Rough figures, taken from calculations and perturbed at random.

The approximate HSE06 hybrid DFT binding energy of the complex (positive = bound) for F_O^- + Y_Al^0 + e⁻ ⇌ (F_O–Y_Al)^2- for F on O's site next to Y on Al's site in alpha-Al2O3 (R-3c) (remark: some electrons of F_O–Y_Al(-2) may be the host's own) is about 2.06 eV.
Note on a defect pair of Ge on the Si site and Ti on the Si site in β-silicon nitride (P63/m): binding energy of the complex (positive = bound) for Ge_Si^0 + Ti_Si^0 ⇌ (Ge_Si–Ti_Si)^0 with approximate HSE06 hybrid DFT is about -0.03 eV.
Note on a defect pair of an O vacancy defect and a Si vacancy defect in zircon (ZrSiO4) (remark: v_O–v_Si(+2) can rearrange into a lower defect; the host may rearrange around v_O–v_Si(+2); v_O–v_Si can rearrange into a lower defect; v_Si(0) can rearrange into a lower defect; the host may rearrange around v_Si(0); v_Si can rearrange into a lower defect): binding energy of the complex (positive = bound) for Fermi energy at the valence band edge with approximate HSE06 hybrid DFT is 3.3 eV.
If approximate HSE06 hybrid DFT is used for a defect pair of As on the N site and C on the N site in wurtzite gallium(III) nitride (P63mc), the resulting binding energy of the complex (positive = bound) for Fermi energy at mid-gap is about 0.09 eV.
The approximate r2SCAN meta-GGA functional places the binding energy of the complex (positive = bound) for Ge_Si^0 + C_i^+ ⇌ (Ge_Si–C_i)^+ for Ge on Si's site next to interstitial C in diamond cubic Si (Fd-3m) at -0.21 eV.
Estimated binding energy of the complex (positive = bound) for Ga_Mg^- + Ga_Mg^- ⇌ (Ga_Mg–Ga_Mg)^2- for a defect pair of Ga on the Mg site and Ga on the Mg site in rock-salt magnesia (approximate PBE0): -0.5 eV.
For a system consisting of a defect pair of Si on the As site and an As vacancy defect in cubic boron arsenide (remark: Si_As–v_As(-2) can rearrange into a lower defect; v_As(-1) can rearrange into a lower defect), the approximate HSE06 hybrid DFT binding energy of the complex (positive = bound) for Si_As^- + Vac_As^- ⇌ (Si_As–Vac_As)^2- is -0.29 eV.
At the approximate PBE0 level, the binding energy of the complex (positive = bound) for Sc_Hf^- + Vac_O^+ ⇌ (Sc_Hf–Vac_O)^0 for Sc on Hf's site next to a vacancy of O in monoclinic HfO2 (P21/c) is 0.3 eV.
The approximate r2SCAN meta-GGA number for the binding energy of the complex (positive = bound) for Ge_Zr^0 + Ti_Zr^0 ⇌ (Ge_Zr–Ti_Zr)^0 of a defect pair of Ge on the Zr site and Ti on the Zr site in monoclinic zirconium oxide (P21/c) is 0.3 eV.
Next is a defect pair of antisite As on the Ga sublattice and Se on the As site in zinc-blende gallium(III) arsenide (F-43m), where approximate HSE06 hybrid DFT puts the binding energy of the complex (positive = bound) for Fermi energy at mid-gap at 0.83 eV.
The approximate HSE06 hybrid DFT binding energy of the complex (positive = bound) for Ca_Al^+ + Vac_Al^+ ⇌ (Ca_Al–Vac_Al)^2+ for a defect pair of Ca on the Al site and an Al vacancy defect in wurtzite aluminum nitride (P63mc) (remark: Ca_Al–v_Al(+2) can rearrange into a lower defect; the host may rearrange around Ca_Al–v_Al(+2); Ca_Al–v_Al can rearrange into a lower defect; v_Al can rearrange into a lower defect) is about 1.71 eV.
Modelling a defect pair of Ga on the Mg site and Li on the Mg site in MgO (magnesia) (Fm-3m) with approximate HSE06 hybrid DFT, one finds that the binding energy of the complex (positive = bound) for Fermi energy at the conduction band edge is about -0.4 eV.
Evaluating the binding energy of the complex (positive = bound) for Bi_Ge^+ + Vac_Ge^- ⇌ (Bi_Ge–Vac_Ge)^0 for a defect pair of Bi on a lattice site and a single vacancy in diamond-cubic germanium with approximate HSE06 hybrid DFT gives about 1.13 eV.
The predicted binding energy of the complex (positive = bound) for N_O^4+ + Vac_O^2+ ⇌ (N_O–Vac_O)^6+ for a defect pair of N on the O site and an O vacancy defect in ferroelectric orthorhombic hafnium dioxide (remark: N_O–v_O(+6) may not be converged; a level of N_O–v_O may be missing), using approximate PBE0, is -0.7 eV.
At the approximate HSE06 hybrid DFT level, the binding energy of the complex (positive = bound) for Sc_Zr^- + Si_Zr^2- ⇌ (Sc_Zr–Si_Zr)^3- for a defect pair of Sc on the Zr site and Si on the Zr site in monoclinic zirconium oxide (P21/c) (remark: some electrons of Sc_Zr–Si_Zr(-3) may be the host's own; some electrons of Si_Zr(-2) may be the host's own) is -0.16 eV.
